Surrogate-model predictions for known or invented materials (not calculations).

[ML-r²SCAN+rVV10] bilayer Ni(OH)2 (remark: this method failed a lab check): work of separation = 0.643 J/m²
[ML-r²SCAN+rVV10] CoCl2 homobilayer (remark: this method failed a lab check): work of separation = 0.207 J/m²
[ML-r²SCAN+rVV10] CoS2 homobilayer (remark: this method failed a lab check): work of separation = 0.711 J/m²
[ML-r²SCAN+rVV10] PbSe2 homobilayer (remark: this method failed a lab check): work of separation = 0.336 J/m²
[ML-r²SCAN+rVV10] NbO3 homobilayer (remark: this method failed a lab check): work of separation = 0.413 J/m²
[ML-r²SCAN+rVV10] CuAlP2Se6 homobilayer (remark: this method failed a lab check): work of separation = 0.270 J/m²
[ML-r²SCAN+rVV10] bilayer LuBiS3 (remark: this method failed a lab check): work of separation = 0.298 J/m²
[ML-r²SCAN+rVV10] bilayer CdCl2 (remark: this method failed a lab check): work of separation = 0.181 J/m²